# Properties predicted by machine learning (not simulated directly)

- amorphous Si-Y-Al-O-N (cation ratio Si:Y:Al = 54:34:12, N/(N+O) = 0.4): an ML model of a learned potential density 3.7 g/cm³
- amorphous Ge-Ti-O-N (cation ratio Ge:Ti = 68:32, N/(N+O) = 0.29): an ML model of a learned potential density 4.0 g/cm³
- amorphous As53Ga10Se20S17: an ML model of a learned potential density 4.2 g/cm³
- amorphous Al43Si41Sr16 oxide: an ML model of a learned potential density 2.9 g/cm³
- amorphous Y0.48Sc0.27Si0.25Ox: an ML model of a learned potential density 4.2 g/cm³
- amorphous Al0.57Ta0.2La0.12Si0.11Ox: an ML model of a learned potential density 4.6 g/cm³
- amorphous Te–S (23 at.% Te and 77 at.% S): an ML model of a learned potential density 3.1 g/cm³
- amorphous Ga–Sb–Se (21 at.% Ga, 19 at.% Sb and 60 at.% Se): an ML model of a learned potential density 4.9 g/cm³
- amorphous Ga–Sb–S (13 at.% Ga, 14 at.% Sb and 73 at.% S): an ML model of a learned potential density 3.2 g/cm³
- amorphous Si75Ta15Ti10 oxide: an ML model of a learned potential density 3.0 g/cm³
- amorphous Ge–Si–Se (42 at.% Ge, 13 at.% Si and 45 at.% Se): an ML model of a learned potential density 4.2 g/cm³
- amorphous Si0.61Ta0.3Ti0.09Ox: an ML model of a learned potential density 3.7 g/cm³
- amorphous Si–As–Se (7 at.% Si, 13 at.% As and 80 at.% Se): an ML model of a learned potential density 3.9 g/cm³
- amorphous Si61Al26Ta13 oxide: an ML model of a learned potential density 3.0 g/cm³
- amorphous Si14As10Sb15Te49Tb12: an ML model of a learned potential density 5.2 g/cm³
- amorphous As35Ga15Ge24Se26: an ML model of a learned potential density 4.8 g/cm³
- amorphous Ge–S (12 at.% Ge and 88 at.% S): an ML model of a learned potential density 2.1 g/cm³
- amorphous Ge15Sb10As21Se54: an ML model of a learned potential density 4.4 g/cm³
- amorphous Si67Sr24La9 oxide: an ML model of a learned potential density 3.2 g/cm³
- amorphous Sb52Al48 oxide: an ML model of a learned potential density 4.0 g/cm³
- amorphous SiAlOx (Si:Al = 97:3): an ML model of a learned potential density 2.2 g/cm³
- amorphous Si-La-O-N (cation ratio Si:La = 52:48, N/(N+O) = 0.27): an ML model of a learned potential density 4.7 g/cm³
- amorphous Si-Sr-Mg-O-N (cation ratio Si:Sr:Mg = 82:9:9, N/(N+O) = 0.1): an ML model of a learned potential density 2.6 g/cm³
- amorphous aluminum scandium oxide (Sc/(Al+Sc) = 0.04): an ML model of a learned potential density 3.0 g/cm³
- amorphous Si–As–Sb–Se (17 at.% Si, 10 at.% As, 12 at.% Sb and 61 at.% Se): an ML model of a learned potential density 3.9 g/cm³
- amorphous Ge–Si–Te (29 at.% Ge, 7 at.% Si and 64 at.% Te): an ML model of a learned potential density 5.1 g/cm³
- amorphous Sc32Si29Y20Al19 oxide: an ML model of a learned potential density 3.5 g/cm³
- amorphous Si–Se–S (24 at.% Si, 21 at.% Se and 55 at.% S): an ML model of a learned potential density 2.1 g/cm³
- amorphous Sb–Te (16 at.% Sb and 84 at.% Te): an ML model of a learned potential density 6.1 g/cm³
- amorphous Ge–Se–S (26 at.% Ge, 50 at.% Se and 24 at.% S): an ML model of a learned potential density 3.4 g/cm³
- amorphous As–Te–S (13 at.% As, 34 at.% Te and 53 at.% S): an ML model of a learned potential density 3.9 g/cm³
- amorphous Se55La42Hf3 oxynitride with 11% N: an ML model of a learned potential density 4.9 g/cm³